Machine-learning estimates, not calculations

crystal	space group	case	method	remark	result
zinc(II) sulfide	F-43m	Al_i migration, zinc-blende, q = +1	estimated r²SCAN	-	migration barrier 1.04 eV
β-silicon carbide	-	Cl-Li pair (Cl_C–Li_i)	surrogate HSE06	-	complex binding energy (Fermi level at the conduction band minimum, positive = bound) 0.38 eV
zinc-blende SiGe	F-43m	Se on Ge's site next to Sn on Ge's site, an ordered alloy	ML-estimated HSE06	-	complex binding energy (neutral defects, positive = bound) 0.14 eV
silicon	Fd-3m	Pd_i migration, diamond-cubic, q = +1	ML-r²SCAN	-	migration barrier 0.25 eV
beta-gallia	C2/m	F-Nb pair (FO–NbGa)	surrogate HSE06	shallow levels aren't counted	(+2/+1) charge transition level below the CBM 1.15 eV
hexagonal lanthanum(III) oxide	P-3m1	Si-Na pair (Si_La–Na_i)	surrogate HSE06	shallow levels aren't counted	(+2/0) charge transition level above the VBM 4.54 eV
zinc telluride	F-43m	Mn_i migration, zinc-blende, q = 0	ML-estimated r²SCAN	-	migration barrier 0.45 eV
gallium(III) arsenide	F-43m	migration of the Ba_Ga–V_Ga pair, zinc-blende, q = -4	ML-predicted r²SCAN	-	migration barrier 2.48 eV
ferroelectric orthorhombic hafnium dioxide	-	C-Te pair (CO–TeO)	ML-HSE06	shallow levels aren't counted	(-2/-4) charge transition level above the VBM 5.88 eV
cubic indium sesquioxide	-	Ba-Se pair (BaIn–SeO)	ML-predicted HSE06	-	complex binding energy (Ba_In[-1] + Se_O[+2] -> (Ba_In-Se_O)[+1], positive = bound) 1.28 eV
sapphire (aluminium oxide)	-	Be-Na pair (BeAl–NaAl)	estimated HSE06	-	complex binding energy (Be_Al[0] + Na_Al[0] -> (Be_Al-Na_Al)[0], positive = bound) 1.31 eV
h-boron nitride	-	Hf-Si pair (HfB–SiN)	ML-predicted HSE06	shallow levels aren't counted	(0/-1) charge transition level above the VBM 4.91 eV